* AlPd2Y2 (C2/c): ML-DFT (r2SCAN) E_f -0.88 eV per atom
* Al2As4CdGe (I-42m): ML-r2SCAN+rVV10 E_f -0.35 eV per atom
* Cs3BP2 (C2/c): ML-r2SCAN+rVV10 E_f -0.56 eV per atom
* TaPdAl (I4mm): ML-DFT (r2SCAN) E_f -0.52 eV per atom
* Mo4Na3O12Sr (P-6m2): ML-DFT (r2SCAN) E_f -2.27 eV per atom
* B10Ca2Pt (Pbam): ML-DFT (r2SCAN) E_f -0.49 eV per atom
* Sc2NbN3 (I4/mmm): ML-DFT (r2SCAN) E_f -1.90 eV per atom
* HoCo2Ge2 (I4/mmm): ML-DFT (r2SCAN) E_f -0.56 eV per atom
* AuPd9Sn2 (P4/mmm): ML-DFT (r2SCAN) E_f -0.33 eV per atom
* BaBiTe3 (P21/c): ML-DFT (r2SCAN) E_f -0.92 eV per atom
* AsLa4SbTe2 (P2/m): ML-r2SCAN+rVV10 E_f -1.81 eV per atom
* Y4GeSe3 (I4/mmm): ML-DFT (r2SCAN) E_f -1.89 eV per atom